* amorphous P51Zr32La17 oxide: ML-r²SCAN with HSE06's shift (remark: a learned potential made the glass; this method failed a lab check) predicted optical gap E_opt from Tauc extrapolation 5.85 eV
* amorphous Sn54Si23Sr23 oxide: ML-r²SCAN with HSE06's shift (remark: a learned potential made the glass; this method failed a lab check) predicted optical gap E_opt from Tauc extrapolation 3.35 eV
* non-crystalline Al17.4Ta16.1O66.4: ML-r²SCAN with HSE06's shift (remark: a learned potential made the glass; this method failed a lab check) predicted optical gap E_opt from Tauc extrapolation 4.89 eV
* non-crystalline Te22.1Bi13.5O64.4: ML-r²SCAN with HSE06's shift (remark: a learned potential made the glass; this method failed a lab check) predicted optical gap E_opt from Tauc extrapolation 3.54 eV